Estimates for ideal, clean interfaces

Q: What does estimated r2SCAN+rVV10 give for ScNi<sub>2</sub>(111) (Fd-3m)/NbIr(100) (P4/mmm)?
A: The work of separation is 4.58 J m-2.

Q: What does estimated r2SCAN+rVV10 give for HfRu(111) (Pm-3m)/GaN(110) (F-43m) (remark: this method failed a lab check: work of separation)?
A: The work of separation is 2.88 J m-2.

Task: estimate the estimated r2SCAN+rVV10 result for Mo(110)/TaSi<sub>2</sub>(11−21) (remark: this method has passed no lab check, and failed one on pairs that react).
Answer: work of separation 4.42 J m-2

Task: estimate the estimated r2SCAN+rVV10 result for LiPd(10-10) (P-6m2)/LaCuO<sub>3</sub>(11-20) (R-3c).
Answer: work of separation 2.43 J m-2